Surrogate-model predictions

{"formula": "α-quartz SiO2", "sg": "P3221", "case": "P on Si's site next to interstitial K", "xc": "estimated HSE06", "binding energy for all-neutral constituents [eV]": 3.98}
{"formula": "4H-SiC", "case": "Li_i-O_i complex", "xc": "surrogate HSE06", "charge-conserving binding energy for Li_i(+1) + O_i(0) → Li_i–O_i(+1) [eV]": 1.06}
{"formula": "m-HfO2", "case": "hafnium at an oxygen site paired with interstitial hydrogen", "xc": "surrogate HSE06", "fixed-charge binding energy (q = +7) [eV]": -1.03}
{"formula": "hexagonal GaN", "case": "complex of a carbon atom occupying a nitrogen site and fluorine replacing a nitrogen atom", "xc": "ML-estimated HSE06", "pair binding energy (C_N(-1) + F_N(+2) → C_N–F_N(+1)) [eV]": 1.12}
{"formula": "α-Al2O3", "case": "extra N atom between lattice sites with one Ga atom in place of a host Al atom as its nearest neighbour", "xc": "ML-predicted HSE06", "binding energy (positive if they attract) (Ga_Al(0) + N_i(+3) → Ga_Al–N_i(+3)) [eV]": 0.31}
{"formula": "bixbyite Sc2O3", "case": "Ga on Sc's site next to Zn on Sc's site", "xc": "estimated HSE06", "pair binding energy at total charge 0 [eV]": 0.27}
{"formula": "monoclinic ZrO2", "sg": "P21/c", "case": "first-neighbour pair formed by substitutional Cd on the Zr site and a single Cu atom replacing Zr", "xc": "ML-predicted HSE06", "binding energy (positive if they attract) (between neutral defects) [eV]": 0.97}
{"formula": "zinc-blende CdTe", "sg": "F-43m", "case": "nearest-neighbor pair of Na substituting for Cd and Ag substituting for Cd", "xc": "ML-estimated HSE06", "energy gain upon Ag_Cd(-1) + Na_Cd(-1) → Ag_Cd–Na_Cd(-2) [eV]": -0.27}